# Output of a DFT surrogate (not first-principles results)

ML-DFT (r2SCAN) gives Ga$_{5}$Si$_{9}$Sb$_{6}$Ru$_{20}$ in Pmmm, no. 47 a formation energy of -0.4 eV per atom.
an ML model of a dielectric-dependent hybrid + spin-orbit coupling gives a LaAl$_{0.25}$Sc$_{0.75}$O$_{3}$/NaSbO$_{3}$ heterostructure (substrate: SrTiO$_{3}$(001)) (remark: this method failed a lab check) a VBO (LaAl$_{0.25}$Sc$_{0.75}$O$_{3}$ relative to NaSbO$_{3}$) of 0.8 eV.
ML-r2SCAN+rVV10 gives XeF$_{4}$(11-1) deposited on PbS(100) (remark: this method failed a lab check) a work of separation W$_{sep}$ of 1.0 J/m^2.
ML-r2SCAN+rVV10 gives C4H8AsOPS2 in P-1 a rigidity modulus of 6 GPa.
ML-r2SCAN+rVV10 gives amorphous Ge24In13Te63 (remark: a learned potential made the glass) a Young's modulus of elasticity of 25 GPa.
ML-r2SCAN with HSE06's shift predicts that melt-quenched amorphous Ta–Zr–Sr–Si–O (15.3 at.% Ta, 11.8 at.% Zr, 3.2 at.% Sr, 1.6 at.% Si and 68.2 at.% O) (remark: a learned potential made the glass; this method failed a lab check) has a predicted Tauc bandgap E$_{g}$ of 4.9 eV.
ML-hybrid DFT (HSE06) predicts that Li incorporated on the Ca sublattice ($\mathrm{Li_{Ca}}$) in CaMgP$_{2}$O$_{7}$ in P-1, no. 2 (remark: further charges may be stable) has a (0/-) level relative to the valence band maximum of 0.8 eV.
ML-DFT (r2SCAN) predicts that melt-quenched amorphous Si–Ti–Al–O (25.2 at.% Si, 4.4 at.% Ti, 4.4 at.% Al and 65.9 at.% O) (remark: a learned potential made the glass) has a form. energy of -3.0 eV per atom.